# Output of a DFT surrogate (not calculations)

We ran ML-r²SCAN on a film of largely disordered Zr₃Pt on a-HfO₂ (remark: a learned potential made the glass) and found that its unrelaxed Wad is 3.89 J/m^2.
We ran ML-r²SCAN on a film of crystalline VAlN₂ on a-HfSiO₄ (remark: a learned potential made the glass) and found that its unrelaxed Wad is 1.44 J/m^2.
We ran ML-r²SCAN on a film of YNi on a-ZrO₂ (remark: a learned potential made the glass) and found that its unrelaxed Wad is 3.70 J/m^2.
When a film of Al₃Cr on a-HfO₂ is calculated with ML-r²SCAN (remark: a learned potential made the glass), the unrelaxed Wad is 1.81 J/m^2.
We ran ML-r²SCAN on a film of Y₃Pt on a-HfO₂ (remark: a learned potential made the glass) and found that its unrelaxed Wad is 3.58 J/m^2.
When crystalline Ta3MoN4 on amorphous HfO2 with 4.5 O/nm² between them is calculated with ML-r²SCAN (remark: a learned potential made the glass), the unrelaxed Wad is 4.52 J/m^2.
When a film of TcMn on a-HfO₂ is calculated with ML-r²SCAN (remark: a learned potential made the glass), the unrelaxed Wad is 2.71 J/m^2.
We ran ML-r²SCAN on Bi3Y on amorphous HfSiO4 (remark: a learned potential made the glass) and found that its unrelaxed Wad is 0.78 J/m^2.
We ran ML-r²SCAN on a film of crystalline NbTaC₂ on a-ZrO₂, with 2 interfacial O atoms per nm² (remark: a learned potential made the glass) and found that its unrelaxed Wad is 3.68 J/m^2.
When a film of Pt on a-SiO₂ is calculated with ML-r²SCAN (remark: a learned potential made the glass), the unrelaxed Wad is 0.38 J/m^2.
When a film of crystalline Ta₃HfN₄ on a-Al₂O₃ is calculated with ML-r²SCAN (remark: a learned potential made the glass), the unrelaxed Wad is 1.04 J/m^2.
We ran ML-r²SCAN on a film of crystalline Sc₃TaN₄ on a-HfO₂, with 7 interfacial O atoms per nm² (remark: a learned potential made the glass) and found that its unrelaxed Wad is 4.52 J/m^2.
We ran ML-r²SCAN on Cd3Ti on amorphous ZrO2 with 7 O/nm² between them (remark: a learned potential made the glass) and found that its unrelaxed Wad is 3.55 J/m^2.
We ran ML-r²SCAN on HfTl on amorphous SiO2 (remark: a learned potential made the glass) and found that its unrelaxed Wad is 0.32 J/m^2.
When a film of crystalline Ru₃Zr on a-Al₂O₃ is calculated with ML-r²SCAN (remark: a learned potential made the glass), the unrelaxed Wad is 3.02 J/m^2.
We ran ML-r²SCAN on a film of Ni₃W on a-SiO₂ (remark: a learned potential made the glass) and found that its unrelaxed Wad is 0.68 J/m^2.
We ran ML-r²SCAN on a film of TlY on a-HfO₂ (remark: a learned potential made the glass) and found that its unrelaxed Wad is 2.72 J/m^2.
When a film of Sb₃Ta on a-HfSiO₄ is calculated with ML-r²SCAN (remark: a learned potential made the glass), the unrelaxed Wad is 0.16 J/m^2.
When a film of crystalline Hf₃TaN₄ on a-Al₂O₃, with 4.5 interfacial O atoms per nm² is calculated with ML-r²SCAN (remark: a learned potential made the glass), the unrelaxed Wad is 4.70 J/m^2.
We ran ML-r²SCAN on a film of Pt₃Ca on a-HfO₂, with 7 interfacial O atoms per nm² (remark: a learned potential made the glass) and found that its unrelaxed Wad is 3.08 J/m^2.
We ran ML-r²SCAN on crystalline HfVN2 on amorphous SiO2 (remark: a learned potential made the glass) and found that its unrelaxed Wad is 1.20 J/m^2.
When a film of crystalline Mo₃WN₄ on a-HfSiO₄, with 2 interfacial O atoms per nm² is calculated with ML-r²SCAN (remark: a learned potential made the glass), the unrelaxed Wad is 1.95 J/m^2.
We ran ML-r²SCAN on BaC on amorphous HfO2 (remark: a learned potential made the glass) and found that its unrelaxed Wad is 2.20 J/m^2.
When a film of Pb₃Nb on a-HfO₂ is calculated with ML-r²SCAN (remark: a learned potential made the glass), the unrelaxed Wad is 0.30 J/m^2.
We ran ML-r²SCAN on a film of MnSb on a-HfO₂, with 7 interfacial O atoms per nm² (remark: a learned potential made the glass) and found that its unrelaxed Wad is 2.29 J/m^2.
When a film of RhW on a-ZrO₂ is calculated with ML-r²SCAN (remark: a learned potential made the glass), the unrelaxed Wad is 2.54 J/m^2.
When a film of largely disordered AuRu on a-HfO₂ is calculated with ML-r²SCAN (remark: a learned potential made the glass), the unrelaxed Wad is 1.11 J/m^2.
We ran ML-r²SCAN on a film of TiCa on a-HfO₂ (remark: a learned potential made the glass) and found that its unrelaxed Wad is 3.16 J/m^2.
We ran ML-r²SCAN on a film of Hf₃Pb on a-HfSiO₄ (remark: a learned potential made the glass) and found that its unrelaxed Wad is 1.35 J/m^2.
When a film of InV on a-HfSiO₄ is calculated with ML-r²SCAN (remark: a learned potential made the glass), the unrelaxed Wad is 0.32 J/m^2.
When a film of ReIn on a-SiO₂ is calculated with ML-r²SCAN (remark: a learned potential made the glass), the unrelaxed Wad is 0.09 J/m^2.
We ran ML-r²SCAN on Os3Tl on amorphous SiO2 (remark: a learned potential made the glass) and found that its unrelaxed Wad is 0.17 J/m^2.